Machine-learning estimates, not calculations

R3m NiS(10-11) on P63/mmc Zr(10-10) | ML-estimated r2SCAN+rVV10 | interfacial work of separation 4.3 J/m2
Tl(0001)/CoGe(001) junction | ML-estimated r2SCAN+rVV10 | interfacial work of separation 1.97 J/m2
P-6m2 MoP(10-11) on Cmcm NiB(010) | ML-estimated r2SCAN+rVV10 | interfacial work of separation 3.43 J/m2
Ca<sub>4</sub>As<sub>2</sub>O(101)/PbTe(111) junction | ML-estimated r2SCAN+rVV10 | interfacial work of separation 0.99 J/m2
Bi<sub>2</sub>Al<sub>4</sub>O<sub>9</sub>(010)/SrCN<sub>2</sub>(01-12) junction | ML-estimated r2SCAN+rVV10 | interfacial work of separation 0.45 J/m2
V<sub>3</sub>Si(100)/LiZn(100) junction | ML-estimated r2SCAN+rVV10 | interfacial work of separation 2.46 J/m2
Hf<sub>2</sub>Si(101)/HfB<sub>2</sub>(0001) junction | ML-estimated r2SCAN+rVV10 | interfacial work of separation 4.62 J/m2
RbI(110)/MgI<sub>2</sub>(0001) junction | ML-estimated r2SCAN+rVV10 | interfacial work of separation 0.15 J/m2
I-42d ZnGeAs2(110) on F-43m ZnSe(110) | ML-estimated r2SCAN+rVV10 | interfacial work of separation 1.25 J/m2
Nb<sub>3</sub>Se<sub>4</sub>(11-20)/TiS<sub>2</sub>(0001) junction | ML-estimated r2SCAN+rVV10 (remark: this method failed a lab check: work of separation) | interfacial work of separation 0.35 J/m2
I4/mcm Mo5Ge3(100) on I4/mmm WSi2(001) | ML-estimated r2SCAN+rVV10 | interfacial work of separation 2.71 J/m2
NdTe(100)/CoPt(100) junction | ML-estimated r2SCAN+rVV10 | interfacial work of separation 2.73 J/m2